These calculated values have been blurred a little, so none is exact.

The value we adopt for the approximate HSE06 hybrid DFT binding energy (positive if they attract) (between neutral defects) of the N–B complex (N_C–B_Si) in 4H-carborundum is about 3.46 eV.
Approximate HSE06 hybrid DFT predicts the binding energy (positive if they attract) (between neutral defects) for the Ge–Ga complex (Ge_Zr–Ga_Zr) in baddeleyite (zirconium oxide) to be -0.08 eV.
In this work, the binding energy (positive if they attract) (between neutral defects) for the S–Ga complex (S_N–Ga_Al) in aluminium nitride (AlN) at the approximate HSE06 hybrid DFT level is 0.21 eV.
The approximate HSE06 hybrid DFT data give the binding energy (positive if they attract) (between neutral defects) for the Na–Al complex (Na_Zn–Al_Zn) in zinc monoxide (ZnO) (remark: a level of Na_Zn may be missing) as 3.6 eV.
